Values estimated by a neural network for real and hypothetical materials

We ran ML-r²SCAN+rVV10 on the (11-20) surface of Cd5TeS4 [R3m] (from the bulk band edges) and found that its ionization energy is 5.1 eV. When the Cs2MgCdBi2(001) surface [P-4m2] (from the bulk band edges) is calculated with ML-r2SCAN meta-GGA, the ionization energy is 1.8 eV.